Surrogate-model predictions

When a film of Rh(100) (Fm-3m) on Hf(10-11) (P63/mmc) is calculated with ML-estimated r2SCAN+rVV10, the ideal work of separation (W_sep) is 6 J m-2.
When a film of PtIn2(111) (Fm-3m) on TaS2(0001) (P63/mmc) is calculated with ML-estimated r2SCAN+rVV10, the ideal work of separation (W_sep) is 1 J m-2.
We ran ML-estimated r2SCAN+rVV10 on a film of Ir(001) on LaInO3(100) (orthorhombic perovskite type) (remark: this method failed a lab check: a work of adhesion's change between two substrates) and found that its separation work is 2.4 J m-2.
When Hf(0001) on Sb2O3(100) (valentinite structure) is calculated with ML-estimated r2SCAN+rVV10 (remark: this method failed a lab check: a work of adhesion's change between two substrates), the separation work is 1.3 J m-2.
We ran ML-estimated r2SCAN+rVV10 on a film of Pb(110) (Fm-3m) on RbH(100) (Fm-3m) (remark: this method failed a lab check: work of separation) and found that its ideal work of separation (W_sep) is 0.4 J m-2.
We ran ML-estimated r2SCAN+rVV10 on I4/mmm Sr3Ti2O7(001) on I-42d ZnGeAs2(100) and found that its ideal work of separation (W_sep) is 1.1 J m-2.
When a film of Bi2Ir2O7(100) (Fd-3m) on Rb2PtCl6(100) (Fm-3m) is calculated with ML-estimated r2SCAN+rVV10 (remark: this method failed a lab check: work of separation), the ideal work of separation (W_sep) is 0.7 J m-2.
We ran ML-estimated r2SCAN+rVV10 on a film of Hf(0001) (P63/mmc) on V(111) (Im-3m) and found that its ideal work of separation (W_sep) is 4.2 J m-2.